YF3 (P63/m, #176), O at the F position, at the chemical potential limit most favorable to the defect by ML-r²SCAN with HSE06 band edges (remark: further charges may be stable) → formation energy at the VBM for charge state +2 -1.35 eV
Si4NiBi2 (Pna21) by ML-DFT (r2SCAN) → interband contribution to ε_2 at 1.5 eV 29.3
V4GePTe2 (P-6m2, #187) by ML-DFT (r2SCAN) → sound velocity v_T (shear mode) 2.82 km s⁻¹
ZnPtO3 (R3c, #161) by ML-r²SCAN shifted to the HSE06 gap → index of refraction n for 589 nm light 2.97
TlAsH4F2 (R-3, #148) by ML-DFT (r2SCAN) → compressional wave velocity 2.15 km s⁻¹
CoAgSe2 (R3m, #160) by ML-r²SCAN shifted to the HSE06 gap → optical absorption edge at 1 μm⁻¹ (direct transitions only) 1.64 eV
GaPdAg2F6 (P-1, #2) by ML-DFT (r2SCAN) → sound velocity v_T (shear mode) 1.72 km s⁻¹
AlSnAsS (P3m1) by ML-r²SCAN+rVV10 and r²SCAN → maximum thickness-mode electromechanical coupling coefficient k_t² 3.34 %
HgTl2S2 (P-1, #2) by ML-DFT (r2SCAN) → F_vib(298 K) -77 meV per atom
Ca2Ga9Zn3 (C222) by ML-DFT (r2SCAN) → energy width ΔE of the hyperbolic window 0.000 eV
SrTiIrO6 (P312) by ML-DFT (r2SCAN) → in-plane (ab) hole effective mass 5.8 mₑ
TaNi3Ge2 (Pmc21, #26) by ML-DFT (r2SCAN) → interband contribution to ε_2 at 3 eV 15.1